A fitted model's guesses for possibly hypothetical materials (not first-principles results).

With ML-DFT-r2SCAN, we obtain for La2AgSi (space group Fm-3m) a bulk modulus of 61 GPa.
Calculations on Ba₂P₇Cl (space group #5) with ML-r2SCAN+rVV10 yield a bulk modulus of 31.7 GPa.
Calculations on SiErC (space group #156) with ML-DFT-r2SCAN yield a bulk modulus of 122 GPa.
With ML-DFT-r2SCAN, we obtain for Bi₃Sr (space group #190) a bulk modulus of 35.6 GPa.
Calculations on NaK6In7S14 (space group R-3) with ML-DFT-r2SCAN yield a bulk modulus of 48.2 GPa.
Calculations on HgZnSbI (space group #2) with ML-r2SCAN+rVV10 yield a bulk modulus of 21.2 GPa.
With ML-r2SCAN+rVV10, we obtain for Ag₃CaBa (space group #12) a bulk modulus of 34.9 GPa.
Calculations on PbLiNaK₃N₃ (space group #1) with ML-r2SCAN+rVV10 yield a bulk modulus of 30.4 GPa.
Calculations on Sn₁₅Ni₂In₃Sm₂Ba₄ (space group #64) with ML-DFT-r2SCAN yield a bulk modulus of 51.0 GPa.
Calculations on Ca₇Cu₃₃ (space group #1) with ML-DFT-r2SCAN yield a bulk modulus of 95 GPa.
Calculations on Pd₇B₂Se (space group #139) with ML-DFT-r2SCAN yield a bulk modulus of 171 GPa.
Calculations on Rh₄RuTi₅ (space group #123) with ML-DFT-r2SCAN yield a bulk modulus of 208 GPa.